Estimated by a model fitted to DFT

Q: What does ML-estimated r2SCAN+rVV10 give for the HfW2(100) (Fd-3m)/MoP(0001) (P-6m2) interface?
A: The interface separation energy is 5.5 J/m2.

Q: What does ML-estimated r2SCAN+rVV10 give for P63/mmc Os(0001) on P21/m PbTi3O7(001) (remark: this method failed a lab check: work of separation)?
A: The interface separation energy is 1.7 J/m2.